Calculated results with some random noise added

## zircon (ZrSiO4), P on the Si sublattice in the first coordination shell of substitutional P on the Si site
approximate HSE06 results
remark: some electrons of P_Si–P_Si(-4) may be the host's own; P_Si–P_Si(-4) may not be converged
thermodynamic -2/-4 level above the valence band: 6.75 eV